Rough figures, taken from calculations and perturbed at random

| Formula | Symmetry | Case | Method | Remark | Result |
|---|---|---|---|---|---|
| α-quartz SiO2 | P3221 | C on O's site next to Zr on Si's site | approximate HSE06 | C_O–Zr_Si(+4) has rearranged away from the named sites; C_O–Zr_Si(+4) may not be converged; the host may rearrange around C_O–Zr_Si(+4); a lower state of C_O–Zr_Si(+4) may be missing | binding energy of the pair in charge state +4 2.84 eV |
| wurtzite GaN | - | Fe at a site normally held by Ga adjacent to Sn occupying one Ga site | approximate HSE06 | - | energy lowering upon pairing, Fe_Ga(0) + Sn_Ga(+1) → Fe_Ga–Sn_Ga(+1) 0.13 eV |
| HfZrO4 | Pc | Y on Hf's site next to interstitial H, an ordered alloy | approximate HSE06 | - | association energy for Y_Hf(-1) + H_i(-1) → Y_Hf–H_i(-2) 0.23 eV |
| α-Al2O3 | R-3c | C on Al's site next to interstitial O | approximate HSE06 | - | energy gain upon C_Al(+1) + O_i(-2) → C_Al–O_i(-1) 3.6 eV |
| monoclinic HfO2 | - | Sc at a site normally held by Hf in the first coordination shell of the Si-on-Hf substitution | approximate HSE06 | - | neutral complex dissociation energy 0.97 eV |
| silicon | - | Si vacancy as a nearest neighbour of an interstitial O atom | approximate HSE06 | - | fixed-charge binding energy (q = +1) 2.08 eV |
| CuAu-I ordered InGaAs2 | P-4m2 | complex of Zn at a Ga site and substitutional Zn on the Ga sublattice, an ordered alloy | approximate HSE06 | - | stabilization energy of the pair in Zn_Ga(-1) + Zn_Ga(-1) → Zn_Ga–Zn_Ga(-2) -0.8 eV |
| InGaZnO4 | P2/m | nearest-neighbor pair of substitutional lithium on the zinc sublattice and gallium at a zinc site, an ordered alloy | approximate HSE06 | - | association energy for Ga_Zn(+1) + Li_Zn(-1) → Ga_Zn–Li_Zn(0) 0.41 eV |